Formula  Space group  System  Method  Remark  Result
Sr0.5Pb0.5SnO3/LaGa0.5Sc0.5O3 on PbSnO3(001)  -  -  an ML model of a dielectric-dependent hybrid with spin–orbit coupling  this method failed a lab check  ΔEc (LaGa0.5Sc0.5O3 relative to Sr0.5Pb0.5SnO3) 2.67 eV
glassy Hf–Ba–La–O–N (29.8 at.% Hf, 6.1 at.% Ba, 2.3 at.% La, 46.9 at.% O and 14.8 at.% N)  -  -  ML-r2SCAN with HSE06's shift  a learned potential made the glass; this method failed a lab check  estimated Tauc gap 3.77 eV
SnBi2  Pa-3  -  ML-r2SCAN+rVV10, quasi-harmonic to first order  -  r²SCAN orientation-averaged coefficient of linear thermal expansion at 300 K 13.8 ppm/K
Co7V6  R-3m  -  ML-PBEsol  -  estimated VBM–CBM gap 0.00 eV
Mn3Sb2O8  I41/a  -  ML-HSE06  -  estimated VBM–CBM gap 1.98 eV
Rb2Th2GeS2F22  Pbcm  -  ML-r2SCAN+rVV10  without LO-TO splitting  top zone-centre optical mode 827 cm-1
glassy GeSiSe (atomic ratio Ge:Si:Se = 7:14:79)  -  -  ML-HSE06  a learned potential made the glass  estimated electronic gap not counting tail states 2.49 eV
PbNi2V2O8  I41cd  Ta on Ni's site  ML-HSE06  further charges may be stable  transition level ε(+/0) measured from the VBM 3.10 eV
amorphous Ta47Ge27Ti26 oxide  -  -  ML-r²SCAN  a learned potential made the glass  static relative permittivity 15.6
amorphous Zn45Ge39Zr16 oxynitride with 50% N  -  -  ML-r2SCAN with HSE06's shift  a learned potential made the glass; this method failed a lab check  estimated Tauc gap 2.99 eV
Hf-terminated SrHfO3(101) with a Pt3Sn(111) overlayer  -  -  ML-r2SCAN+rVV10  this method failed a lab check  separation work 1.37 J m-2
Cs2ZnSiO4  Cmc21  -  ML-r²SCAN  -  modulus of rigidity 16.7 GPa
amorphous C86H14 at 3.084 g/cm³  -  -  ML-r2SCAN+rVV10  a learned potential made the glass  formation energy per atom 0.52 eV atom⁻¹
Li3Cu(C6H4O3F)4·4H2O  P1  -  ML-r²SCAN  -  ε∞ (r2SCAN) 2.57
SrCaMgGe2O7  P21  -  ML-r²SCAN  -  low-frequency dielectric constant 10.2
GaAl3Sb4  I-42m  -  ML-HSE06+D3  -  heat of formation -0.21 eV atom⁻¹